Estimates for ideal, clean interfaces

Within surrogate r2SCAN+rVV10, a FePt(100)/Tb₂O₂Te(102) stack (remark: this method failed a lab check: work of separation) is found to have a work of separation per unit area of 2 J m⁻². Within surrogate r2SCAN+rVV10, F-43m SiC(110) on I-42d CdSnAs2(101) is found to have a work of separation per unit area of 1 J m⁻². Within surrogate r2SCAN+rVV10, Hf(0001) on a NbC(110) (rock salt type) substrate (remark: this method has passed no lab check, and failed one on pairs that react) is found to have an interface separation energy of 5 J m⁻². Within surrogate r2SCAN+rVV10, an Ag₂BaGeS₄(110)/SrCaSi(101) stack is found to have a work of separation per unit area of 1.6 J m⁻². Within surrogate r2SCAN+rVV10, Fm-3m Li2O(111) on Fm-3m CdF2(111) is found to have a work of separation per unit area of 0.6 J m⁻². Within surrogate r2SCAN+rVV10, a Pd₄Se(110)/Ba₃In₂O₆(001) stack (remark: this method failed a lab check: work of separation) is found to have a work of separation per unit area of 1.5 J m⁻². a Pt₂Si₃(0001)/Ag₂GeS₃(010) stack was studied in surrogate r2SCAN+rVV10 (remark: this method failed a lab check: work of separation), where its work of separation per unit area equals 1.6 J m⁻². a Pt₃Si(101̄)/Fe(110) stack was studied in surrogate r2SCAN+rVV10, where its work of separation per unit area equals 4 J m⁻². a Ni(111)/Mo₅Si₃(100) stack was studied in surrogate r2SCAN+rVV10, where its work of separation per unit area equals 4.5 J m⁻². Within surrogate r2SCAN+rVV10, Be(0001) on a ZrO₂(001) (baddeleyite structure) substrate (remark: this method failed a lab check: a work of adhesion's change between two substrates) is found to have an interface separation energy of 1.6 J m⁻². Within surrogate r2SCAN+rVV10, an Ir(110)/Ar(110) stack (remark: this method failed a lab check: work of separation) is found to have a work of separation per unit area of 0.2 J m⁻². an orthorhombic SrZrO₃(101)/Ba₂ZnN₂(001) stack was studied in surrogate r2SCAN+rVV10, where its work of separation per unit area equals 2.8 J m⁻². a Ni₃Sn₄(100)/TaN(101̄1) [P6̄m2] stack was studied in surrogate r2SCAN+rVV10, where its work of separation per unit area equals 3.8 J m⁻². a Pd₂B(010)/Sr₃As₄(010) stack was studied in surrogate r2SCAN+rVV10 (remark: this method failed a lab check: work of separation), where its work of separation per unit area equals 1.4 J m⁻². Within surrogate r2SCAN+rVV10, a Ti(0001)/Cs₂P₃(001) stack (remark: this method failed a lab check: work of separation) is found to have a work of separation per unit area of 0.4 J m⁻². an YPt₂(110)/SiGe(110) stack was studied in surrogate r2SCAN+rVV10 (remark: this method failed a lab check: work of separation), where its work of separation per unit area equals 2.7 J m⁻². Within surrogate r2SCAN+rVV10, a hexagonal NbN(101̄0)/Ni₂In₃(0001) stack is found to have a work of separation per unit area of 1.2 J m⁻². Cmcm Fe3Al2Si4(001) on Fm-3m Al(100) was studied in surrogate r2SCAN+rVV10, where its work of separation per unit area equals 3 J m⁻². an YSb(100)/Cu₂HgSiTe₄(001) stack was studied in surrogate r2SCAN+rVV10 (remark: this method failed a lab check: work of separation), where its work of separation per unit area equals 1 J m⁻². a CuBr(110)/BaTe₂(112) stack was studied in surrogate r2SCAN+rVV10, where its work of separation per unit area equals 0.6 J m⁻². Within surrogate r2SCAN+rVV10, a hexagonal C(0001)/CuCl(111)A stack (remark: this method failed a lab check: work of separation) is found to have a work of separation per unit area of 0.2 J m⁻². Within surrogate r2SCAN+rVV10, Sn(100) on a Si-terminated Mo₃Si(110) (A15 type) substrate (remark: this method has passed no lab check, and failed one on pairs that react) is found to have an interface separation energy of 1.5 J m⁻². Within surrogate r2SCAN+rVV10, Na(110) on a Ti₂N(111) (anti-rutile type) substrate (remark: this method has passed no lab check, and failed one on pairs that react) is found to have an interface separation energy of 1 J m⁻². W(110) on a NbB(111) (CrB type) substrate was studied in surrogate r2SCAN+rVV10 (remark: this method has passed no lab check, and failed one on pairs that react), where its interface separation energy equals 5.3 J m⁻².